Values estimated by a neural network for possibly hypothetical materials (not first-principles results)

Calculations on monoclinic Nb<sub>3</sub>Mo<sub>2</sub>C (space group P2<sub>1</sub>/m) with ML-DFT (r2SCAN) yield a Drude plasma energy ħΩ_p of 4.42 eV. Calculations on cubic Nb<sub>3</sub>Ga<sub>2</sub>N (space group P4<sub>1</sub>32) with ML-r2SCAN+rVV10 yield a rigidity modulus of 116 GPa. With ML-DFT (r2SCAN), we obtain for the Ni_Ge + Ge_Ni antisite pair in triclinic NiGe<sub>3</sub> (space group P-1) (charge: 0) a ΔE for site exchange of a nearby atom pair of 1.65 eV. Calculations on glassy Al-La-Mg-O (cation ratio Al:La:Mg = 44:29:27) with ML-DFT (r2SCAN) (remark: a learned potential made the glass) yield an energy of formation per atom of -3.22 eV atom⁻¹.